ML-r²SCAN+rVV10 gives a stack of two AlO(OH) monolayers (remark: this method failed a lab check) a W_sep of 0.931 J m-2.

ML-r²SCAN+rVV10 gives a stack of two AsI₃ monolayers (remark: this method failed a lab check) a W_sep of 0.209 J m-2.

ML-r²SCAN+rVV10 gives bilayer MgSc2S4 (remark: this method failed a lab check) a W_sep of 0.314 J m-2.

ML-r²SCAN+rVV10 gives a stack of two BaCl₂ monolayers (remark: this method failed a lab check) a W_sep of 0.287 J m-2.

ML-r²SCAN+rVV10 gives a stack of two ScTe₂S monolayers (remark: this method failed a lab check) a W_sep of 0.386 J m-2.

ML-r²SCAN+rVV10 gives a stack of two CrO₃ monolayers (remark: this method failed a lab check) a W_sep of 0.283 J m-2.

ML-r²SCAN+rVV10 gives a stack of two SiTe₂ monolayers (remark: this method failed a lab check) a W_sep of 0.296 J m-2.

ML-r²SCAN+rVV10 predicts that bilayer CrOBr (remark: this method failed a lab check) has a W_sep of 0.251 J m-2.